{"formula": "Al10 Hf2 Ir2 Nb8 Ti1", "sg": "P4/mmm", "xc": "ML-DFT-r2SCAN", "min. plasma freq. [eV]": 2.25}
{"formula": "As1 At2 Eu2 Sb1 Sr2", "sg": "P21", "xc": "ML-r2SCAN+rVV10", "estimated min. direct gap (incl. SOC) [eV]": 0.32}
{"formula": "Cu2 Pt1 Zn1", "sg": "Cmcm", "xc": "ML-DFT-r2SCAN", "RMS Fermi velocity [×10⁵ m/s]": 8.7}
{"formula": "Rb1 Sb1 Sn1", "sg": "P63mc", "xc": "ML-r2SCAN+rVV10", "electron effective mass in the ab plane [m₀]": 0.131}
{"formula": "CaLaLi4Si2", "sg": "P-6m2", "xc": "ML-DFT-r2SCAN", "interband ε2 at 5 eV": 5.88}
{"formula": "Cu4 Ga2 Rh1 Ti3", "sg": "P-1", "xc": "ML-DFT-r2SCAN", "width of the hyperbolic region [eV]": 0.000}
{"formula": "Cu3 Ti5", "sg": "P4/mmm", "xc": "ML-DFT-r2SCAN", "degree of spin polarization of the current [%]": -6}
{"formula": "Ce1 Ge1 H1 Li1 S4", "sg": "Pmn21", "case": "H vacancy", "xc": "ML-r2SCAN with HSE06 band edges", "remark": "further charges may be stable", "(-/0) charge transition level below the CBM [eV]": 0.94}
{"formula": "Ba3 O7 Sr4", "sg": "Immm", "xc": "ML-r2SCAN shifted to the HSE06 gap", "direct-transition absorption onset at α = 10 × 10⁴ cm⁻¹ [eV]": 4.91}
{"formula": "Cl1 O3 Sr1 V1", "sg": "Pnma", "case": "300 K", "xc": "ML-DFT-r2SCAN", "percentage contribution of tunneling to thermal conductivity": 14.4}
{"formula": "LuFeRu", "sg": "P42/mmc", "xc": "ML-DFT-PBEsol", "magnitude of the spin polarisation of the Fermi-level density of states [%]": 6.6}
{"formula": "CrGe2", "sg": "Cmcm", "case": "(021) surface", "xc": "ML-DFT-r2SCAN", "mean in-plane tensile surface stress [N/m]": 1.15}
{"formula": "Br1 Ce1 N1", "sg": "P4/nmm", "xc": "ML-r2SCAN + SOC", "conduction-band spin splitting [meV]": 0.0}
{"formula": "beta-BiF3", "xc": "ML-DFT-r2SCAN", "R (below Eg)": 0.092}
{"formula": "Mo5WRu4", "sg": "P4/mmm", "xc": "ML-DFT-r2SCAN", "estimated Eg^SOC [eV]": 0.00}
{"formula": "In1 Pt2 Sr1 Zn1", "sg": "P21/m", "xc": "ML-DFT-r2SCAN", "400–700 nm absorption cross section per volume of a sphere in water in the small-particle limit [μm²/μm³]": 22.7}